Neural-network predictions (not simulated directly):

MnOs2O6 (space group P4_2/mnm) by ML-r²SCAN -> bulk modulus B0 232 GPa
Ba5Sc3CdRh8Au4 (space group R3m), (0001) surface by ML-r²SCAN -> surface energy γ 0.45 J/m²
K7SrBi2B15O30 (space group R32) by ML-r²SCAN -> electron effective mass 1.46 m_0
RbSc4Tl3Co4I24 (space group P2) by ML-r²SCAN+U+rVV10 -> effective mass of a hole (m*h) 2.59 m_0
Y3GeSi2 (space group P-3m1) by ML-r²SCAN -> bulk modulus B0 79 GPa
Ca2MnMg3 (210) (space group P4_332) by ML-r²SCAN -> surface energy γ 0.79 J/m²
In2GeSe (space group I-42d) by ML-r²SCAN+rVV10 -> lattice contribution to the thermal conductivity at 300 K (directional average, single isotope per element, r2SCAN + BTE) 6.3 W m⁻¹ K⁻¹
Y6Ti6In2Pd3C5 (space group P1) by ML-r²SCAN -> unscreened plasma frequency 1.92 eV
Sn(101) contact to monolayer BiOBr by ML-r²SCAN+rVV10 with HSE06 band edges (remark: this method failed a lab check) -> Ec − EF at the interface -0.35 eV
KHgAuS2 (space group P2/c) by ML-HSE -> high-frequency dielectric constant 5.18
La7In3 (space group P6_3mc), neutral In-site vacancy, in the indium-rich limit by ML-r²SCAN -> E_form 2.29 eV
BaMg3(CO3)4 (space group R32), interstitial H, in the growth that favours it most by ML-r²SCAN with HSE06 band edges (remark: further charges may be stable) -> defect formation energy at mid-gap 1.78 eV
Ga5As5H5IBr4 (space group Cm) by ML-r²SCAN+rVV10 -> electron effective mass 0.223 m_0
CaSc2Se3 (space group P-3m1) by ML-r²SCAN -> elastic shear modulus 42.4 GPa
In7Co9S24 (space group I23) by ML-r²SCAN+rVV10 -> lattice contribution to the thermal conductivity at 300 K (directional average, single isotope per element, r2SCAN + BTE) 4.7 W m⁻¹ K⁻¹
YHf4S8 (space group R-3m), (0001) surface by ML-r²SCAN -> E_vac − EF 2.70 eV
RbAu3Se2 (space group P-3m1) by ML-r²SCAN and r²SCAN+rVV10 -> total (electronic + ionic) dielectric constant 9.1
LiGe3N4 (space group Pca2_1), Ge-site vacancy by ML-DD-RSH-CAM (remark: further charges may be stable) -> acceptor ionization energy (−/0) 2.68 eV
ordered Mg0.25Zn0.75O (space group P-43m), O-site N by ML-r²SCAN with HSE06 band edges (remark: further charges may be stable) -> acceptor ionization energy (−/0) 2.08 eV
Ag(111) on ScPO4(100) (zircon structure) by ML-r²SCAN+rVV10 with HSE06 band edges -> Ec − EF at the interface 1.95 eV
film of FeAl on SiGe(110) by ML-r²SCAN -> interfacial energy 0.87 J/m²
a-Sn0.45W0.4Y0.15O2.325 by ML-r²SCAN (remark: a learned potential made the glass) -> static relative permittivity 13.0
CoZrBr6 (space group P-31m) by ML-r²SCAN+U+rVV10 -> effective mass of a hole (m*h) 3.4 m_0
a-Ge12Se13Si16Te59 by ML-r²SCAN+D3 (remark: a learned potential made the glass) -> predicted electronic gap not counting tail states 1.16 eV